Estimates, from a fitted model

Columns: ML-estimated energy gap [eV]; ML-estimated coefficient of thermal conductivity [W/(cm K)]
AuH$_5$Ba$_5$Br$_3$: 3.00 0.011
K2Cu2P2Se6: 1.93 0.009
NaGaS$_1$Se$_1$: 3.08 0.022
Cu$_2$GeSe$_2$: 1.07 0.054
Hg(TlSe2)2: 1.04 0.0053
Na$_3$Pr$_3$N$_4$ (sodium praseodymium nitride): 1.43 0.029
Rb$_4$Ag$_9$(BiS$_3$)$_4$: 1.42 0.0027
BaTa$_2$V$_{1.8}$As$_{0.2}$O$_{11}$: 2.47 0.024